Surrogate-model predictions for known or invented materials:

formula, space group, theory, zero-point energy [meV per atom]
BaBeSe2, "Pnma, orthorhombic", ML-r2SCAN+rVV10, 36.0
Sr2MnO2Cl2, I4/mmm, ML-r2SCAN+U, 38.4
ZrTaNbO6, P42nm, ML-r2SCAN+U, 65.3
HfSnO4, "P32, trigonal", ML-r2SCAN meta-GGA, 68.4
NaEu3TaF9, Pmmm, ML-r2SCAN meta-GGA, 39.3
BeCdTe2, "P-4m2, tetragonal", ML-r2SCAN+rVV10, 33.0
TcPS, "P21/c, monoclinic", ML-r2SCAN meta-GGA, 56.1
Cu4Si3GeTeW3O24, "P-3, trigonal", ML-r2SCAN meta-GGA, 81
La2W3O12, C2/c, ML-r2SCAN meta-GGA, 68.5
Li2SO4, I-42m, ML-r2SCAN meta-GGA, 95
PbSO4, P21/c, ML-r2SCAN meta-GGA, 82
Sr3TaAl3Pd2Pt2, "Fm-3m, cubic", ML-r2SCAN meta-GGA, 26.6